Calculated results with some random noise added

formula; space group; system; functional; result
monoclinic HfO2; P21/c; Ti on Hf's site next to interstitial H; approximate HSE06; complex binding energy (positive if bound) for (Ti_Hf-Hᵢ)⁺ from Ti_Hf⁰ + Hᵢ⁺ 0.06 eV
4H-silicon carbide; -; N_C-S_C; approximate HSE06; complex binding energy (positive if bound) for (N_C-S_C)⁺ from N_C⁺ + S_C⁰ 0.36 eV